Surrogate-model predictions

2H-WS₂, complex of scandium replacing tungsten and tantalum replacing tungsten; ML-predicted HSE06 (remark: shallow levels aren't counted); trap depth E_c − E_t (2-/3-) 0.4 eV
hexagonal La₂O₃ (space group P3̄m1), complex of an interstitial iron atom and an interstitial hydrogen atom; ML-predicted HSE06; E_bind (positive = bound) for (Feᵢ-Hᵢ)⁰ from Feᵢ⁺ + Hᵢ⁻ 0.48 eV
alpha-Al₂O₃, complex of calcium replacing aluminum and sulfur replacing oxygen; ML-HSE06 (remark: shallow levels aren't counted); trap level E_t − E_v (0/-) 2.56 eV
monoclinic ZrO₂, complex of chlorine replacing oxygen and gallium replacing oxygen; ML-estimated HSE06 (remark: shallow levels aren't counted); trap level E_t − E_v (4+/2+) 2.56 eV
4H-SiC, complex of silver replacing carbon and interstitial carbon; surrogate HSE06; E_bind (positive = bound) for (Ag_C-Cᵢ)³⁺ from Ag_C⁺ + Cᵢ²⁺ 2.09 eV
ZnS (space group F-43m), Sr migration by the vacancy mechanism, zinc-blende, on Zn's site, paired with a vacancy of Zn, charge -2; estimated r²SCAN; migration barrier 1.88 eV
orthorhombic YF₃, Cuᵢ migration, q = +2; surrogate HSE06; migration barrier 1.6 eV
ordered Hf₀.₅Zr₀.₅O₂ (space group Pc), complex of lutetium replacing zirconium and tungsten replacing zirconium, modeled as an ordered alloy; surrogate HSE06 (remark: shallow levels aren't counted); trap level E_t − E_v (+/0) 3.29 eV
rhombohedral YOF, yttrium-vacancy-assisted migration of yttrium-site tantalum, q = -1; ML-r²SCAN; migration barrier 3.51 eV
diamond cubic Si (space group Fd-3m), Al on Si's site next to Cl on Si's site; ML-estimated HSE06; E_bind (positive = bound) for (Al_Si-Cl_Si)⁰ from Al_Si⁻ + Cl_Si⁺ 1.55 eV
C (space group Fd-3m), Be on C's site next to interstitial Cu; estimated HSE06 (remark: shallow levels aren't counted); trap depth E_c − E_t (+/0) 4.74 eV
2H-WSe₂ (space group P6₃/mmc), complex of rhenium replacing tungsten and interstitial tungsten; ML-predicted HSE06 (remark: shallow levels aren't counted); trap level E_t − E_v (+/0) 1.27 eV